Predictions of a model fitted to DFT (not simulated directly).

hexagonal Pb₃Mg₃Y₂ in P6₃/mcm, No. 193, V(Mg) migration, path: the easiest by ML-r2SCAN on a learned potential's paths => migration energy barrier 0.70 eV
orthorhombic Ta₅Ge in Pnna, No. 52 by ML-DFT-r2SCAN => ρ(300 K) 97 micro-ohm cm
monoclinic HgCdZnTe₃ in Cc, No. 9, (010) slab by ML-DFT-r2SCAN => specific surface energy 0.21 J m-2
rhombohedral MgSb in R3̄m, No. 166 by ML-r2SCAN+rVV10 => B_0 43.7 GPa